# Properties predicted by machine learning for possibly hypothetical materials (not first-principles results)

ML-DFT-r2SCAN run on Sr2Cu(HSeO3)2(SeO3)2 (P-1) finished: isochoric specific heat at 298 K = 0.506 J/(g K)
ML-DFT-r2SCAN run on HgCdSi2As4 (Pc) finished: isochoric specific heat at 298 K = 0.271 J/(g K)
ML-r2SCAN+U run on CdAl2O4 (Fd-3m) finished: isochoric specific heat at 298 K = 0.529 J/(g K)
ML-r2SCAN+rVV10 run on ScAs3S6 (P21/m) finished: isochoric specific heat at 298 K = 0.488 J/(g K)
ML-DFT-r2SCAN run on BaSr3Al2GeS9 (P1) finished: isochoric specific heat at 298 K = 0.443 J/(g K)
ML-DFT-r2SCAN run on NaZnH3 (Pnma) finished: isochoric specific heat at 298 K = 0.811 J/(g K)
ML-r2SCAN+rVV10 run on KCeCl5 (C2/c) finished: isochoric specific heat at 298 K = 0.466 J/(g K)
ML-DFT-r2SCAN run on Ac3BiO3 (C2/m) finished: isochoric specific heat at 298 K = 0.179 J/(g K)
ML-DFT-r2SCAN run on Rb2SnW3O12 (Cmmm) finished: isochoric specific heat at 298 K = 0.328 J/(g K)
ML-r2SCAN+rVV10 run on Ag2Sc2SnS6 (P3m1) finished: isochoric specific heat at 298 K = 0.407 J/(g K)
ML-r2SCAN+rVV10 run on Ba3MgS4 (Cmmm) finished: isochoric specific heat at 298 K = 0.336 J/(g K)
ML-DFT-r2SCAN run on Sr5NiSn6SeO17 (P1) finished: isochoric specific heat at 298 K = 0.389 J/(g K)
ML-DFT-r2SCAN run on EuGeF6 (Fm-3m) finished: isochoric specific heat at 298 K = 0.521 J/(g K)
ML-r2SCAN+U run on ThCu3Fe4O12 (Im-3) finished: isochoric specific heat at 298 K = 0.462 J/(g K)
ML-r2SCAN+rVV10 run on Na8SnSb4 (Fd-3m) finished: isochoric specific heat at 298 K = 0.395 J/(g K)
ML-DFT-r2SCAN run on SrGeOS2 (P212121) finished: isochoric specific heat at 298 K = 0.446 J/(g K)
ML-r2SCAN+U+rVV10 run on Y2V2I5Cl5 (P-1) finished: isochoric specific heat at 298 K = 0.305 J/(g K)
ML-DFT-r2SCAN run on Mo4Pd2C (Fd-3m) finished: isochoric specific heat at 298 K = 0.254 J/(g K)
ML-DFT-r2SCAN run on Sr13Al14Ir7Au (P-6m2) finished: isochoric specific heat at 298 K = 0.268 J/(g K)
ML-r2SCAN+rVV10 run on HoAgSeS (P-1) finished: isochoric specific heat at 298 K = 0.246 J/(g K)
ML-DFT-r2SCAN run on Sr2Ca(BO3)2 (P-1) finished: isochoric specific heat at 298 K = 0.570 J/(g K)
ML-DFT-r2SCAN run on Ca2Zr2TiGe4O16 (P21) finished: isochoric specific heat at 298 K = 0.540 J/(g K)
ML-DFT-r2SCAN run on Ir2Se (Fm-3m) finished: isochoric specific heat at 298 K = 0.155 J/(g K)
ML-DFT-r2SCAN run on Bi2HfS4 (C2/m) finished: isochoric specific heat at 298 K = 0.226 J/(g K)
ML-r2SCAN+U run on CrTeO4 (Cmmm) finished: isochoric specific heat at 298 K = 0.445 J/(g K)
ML-r2SCAN+rVV10 run on CsZr2Mn3TlCl12 (R3) finished: isochoric specific heat at 298 K = 0.408 J/(g K)
ML-r2SCAN+rVV10 run on RbPOS2 (P-1) finished: isochoric specific heat at 298 K = 0.515 J/(g K)
ML-DFT-r2SCAN run on CaBaSi2O6 (C2/c) finished: isochoric specific heat at 298 K = 0.529 J/(g K)
ML-r2SCAN+rVV10 run on Cs3MgTe2 (R-3c) finished: isochoric specific heat at 298 K = 0.219 J/(g K)
ML-DFT-r2SCAN run on Y5Mg3Be2Cr5Se20 (Imma) finished: isochoric specific heat at 298 K = 0.342 J/(g K)
ML-DFT-r2SCAN run on Pd8AgZn2 (C2/m) finished: isochoric specific heat at 298 K = 0.242 J/(g K)
ML-DFT-r2SCAN run on CaAu5In (I-4m2) finished: isochoric specific heat at 298 K = 0.150 J/(g K)